# Neural-network predictions for real and hypothetical materials

When IrBaAs2 [C2/m, monoclinic] is calculated with ML-DFT (r2SCAN), the predicted E_gap is 0.00 eV.
We ran ML-r2SCAN+rVV10 with HSE06 band edges on the single-layer PtS2/Ti2CCl2 interface (remark: this method failed a lab check) and found that its φBn is 0.49 eV.